Q: What does ML-HSE06 + spin-orbit coupling give for AlAs0.125P0.875/GaAs0.4375Sb0.5625 on GaAs(001) (remark: this method failed a lab check)?
A: The conduction band offset (GaAs0.4375Sb0.5625 relative to AlAs0.125P0.875) is 0.48 eV.

Task: estimate the ML-DFT-r2SCAN result for the (001) surface of Sr3Pd4Ca4 in Pmmm.
Answer: vacuum work function 2.61 eV

Q: What does ML-r2SCAN+rVV10 give for PtTe/monolayer ZrS2?
A: The work of separation without relaxation is 0.29 J m⁻².

Task: estimate the ML-r2SCAN+rVV10 result for the (301) surface of tetragonal CsAu2Sb2 in I4/mmm, tetragonal.
Answer: vacuum work function 3.60 eV

Task: estimate the ML model of a learned potential result for amorphous Al16.1Si12.7La8.6O62.5.
Answer: mass per unit volume 3.59 g cm⁻³

Q: What does an ML model of a dielectric-dependent hybrid + spin-orbit coupling give for the junction between SrZrO3 and KTaO3, coherently strained to (001)-oriented Sr0.5Pb0.5HfO3 (remark: this method failed a lab check)?
A: The conduction band offset (KTaO3 relative to SrZrO3) is -1.87 eV.

Q: What does ML-DFT-r2SCAN give for orthorhombic Li2MgO2 in Ibca, orthorhombic (at a temperature of 300 K)?
A: The κ_L (isotopically pure) is 12.7 W/(m·K).

Task: estimate the ML-DFT-r2SCAN result for cubic MgInAl3 in Pm-3m, cubic.
Answer: bulk modulus B_0 64 GPa

Task: estimate the ML-DFT-r2SCAN result for rhombohedral LiAl2O4H in R-3m, rhombohedral.
Answer: elastic shear modulus 97 GPa

Q: What does ML-r2SCAN+rVV10 with HSE06 band edges give for Fm-3m MnS(100) on Pbcn CaB2O4(001)?
A: The valence band offset (MnS relative to CaB2O4) is 3.14 eV.

Task: estimate the ML-DFT-r2SCAN result for monoclinic La4Hf2Ga6Cu3Si in P2_1/m, monoclinic.
Answer: Drude plasma energy ħΩ_p 2.27 eV

Q: What does ML-r2SCAN+rVV10 with HSE06 band edges give for the trigonal CaO2H2(0001)/cubic CaS(100) interface?
A: The valence band offset (CaO2H2 relative to CaS) is -2.05 eV.

Task: estimate the ML-r2SCAN+rVV10 result for R-3m Sb2Te2Se(0001) on Fm-3m Ni(100) (remark: this method failed a lab check).
Answer: work of separation 1.92 J m⁻²

Task: estimate the ML-DFT-r2SCAN result for Sr4Mg3CdPb4Cl8O8 in Cm.
Answer: electron band mass 0.84 m_0

Task: estimate the ML-DFT-r2SCAN result for the (01-12) surface of trigonal ScTa3N4 in P-3m1, trigonal.
Answer: vacuum work function 3.27 eV

Task: estimate the ML-DFT-r2SCAN result for orthorhombic CaLa2H8 in Immm, orthorhombic.
Answer: formation energy -0.66 eV atom⁻¹

Q: What does ML-G0W0 with spin-orbit coupling give for rhombohedral Rb4Tl2Cu2Sn3Te12 in R3, rhombohedral?
A: The predicted band gap is 1.04 eV.

Q: What does ML-DFT-r2SCAN give for Ba2PtAl6 in P-3m1?
A: The Drude plasma energy ħΩ_p is 3.78 eV.

Q: What does ML-DFT-r2SCAN give for Cs2Ca6Si4O15 in P2/c?
A: The isotopically pure average lattice thermal conductivity at room temperature (r2SCAN, BTE) is 2.16 W/(m·K).

Task: estimate the ML-DFT-HSE06 result for tetragonal Be9Ge2CS15 in P4/mmm, tetragonal.
Answer: predicted band gap 1.94 eV

Task: estimate the ML-r2SCAN+rVV10 with HSE06 band edges result for substitutional C on the Sb site (C(Sb)) in orthorhombic Sr5Al2Sb6 in Pnma, orthorhombic (remark: further charges may be stable).
Answer: ε(0/−) − E_v 0.02 eV

Q: What does ML-r2SCAN+rVV10 give for the (111) surface of cubic CsAl2Br6F in Pa-3, cubic?
A: The VBM depth below vacuum is 7.26 eV.

Task: estimate the ML-r2SCAN+rVV10, averaged at 300 K result for triclinic C4H17N8O4PS2 in P-1, triclinic.
Answer: average hole effective mass 10.1 m_0

Task: estimate the ML-DFT-r2SCAN result for the AlAs(110)/AuPb2 interface.
Answer: interface energy 0.82 J m⁻²

Task: estimate the ML-DFT-r2SCAN result for the diamond(111)/Mg2Cu interface.
Answer: interface energy 3.15 J m⁻²

Task: estimate the ML-r2SCAN+U+rVV10 result for monoclinic CsSrCaCl6 in C2, monoclinic.
Answer: electron band mass 20.3 m_0

Q: What does ML-r2SCAN+rVV10 with HSE06 band edges give for substitutional Cl on the S site (Cl(S)) in monoclinic K3Mg2US6 in C2/m, monoclinic (Δμ at the growth limit of lowest defect ΔH_f) (remark: further charges may be stable)?
A: The midgap formation energy is 0.35 eV.

Task: estimate the ML-r2SCAN+rVV10 with HSE06 band edges result for fcc Au(100)/tetragonal Bi2OS2(001) (remark: this method failed a lab check).
Answer: barrier height Φ_Bn -0.25 eV

Q: What does ML-DFT-r2SCAN give for LaTaSi in P4/nmm?
A: The Drude plasma energy ħΩ_p is 3.24 eV.

Task: estimate the ML-r2SCAN+rVV10 result for monoclinic B6H6Br2Cl2MgP4 in P2_1/c, monoclinic.
Answer: electron band mass 2.68 m_0

Task: estimate the ML-DFT-r2SCAN result for tetragonal Pd4AuHg3 in P4/mmm, tetragonal.
Answer: predicted band gap 0.00 eV

Q: What does ML-DFT-r2SCAN give for a dilute Ir solute in Ti in P63/mmc?
A: The solution enthalpy referenced to the pure solute element is -1.36 eV.